Machine-learning estimates, not calculations

ML-r2SCAN run on wurtzite AlN, -1 state of vacancy-assisted P on Al sites (with V_Al) finished: migration barrier = 3.66 eV
estimated r2SCAN run on SiC (space group P63mc), +1 state of Hf interstitial, 4H finished: migration barrier = 2.21 eV
surrogate r2SCAN run on zinc-blende ZnSe, Cu on Zn moving with a neighbouring V_Zn in the -1 charge state finished: hopping barrier for long-range diffusion = 1.43 eV
ML-estimated r2SCAN run on cubic BN, Be_int, q = +2 finished: diffusion barrier = 1.46 eV
ML-r2SCAN run on YF3, diffusing Hf interstitials [+2], orthorhombic finished: migration barrier = 1.94 eV
estimated r2SCAN run on C (space group Fd-3m), Be atom at an interstitial site in the +2 charge state, diamond-cubic finished: kinetic barrier to long-range diffusion = 1.35 eV
estimated r2SCAN run on rhombohedral LiTaO3, interstitial Zr atom in charge state +2 finished: energy barrier for diffusion (excluding formation) = 2 eV
ML-estimated r2SCAN run on BeO (space group P63mc), Sc migration by the vacancy mechanism, wurtzite, on Be's site, paired with a vacancy of Be, charge -1 finished: rate-limiting migration barrier = 2.32 eV